AlLa3H9Cl3 in P-3c1, (10-11) surface plane, from the bulk band edges by ML-HSE → ionization energy 6.1 eV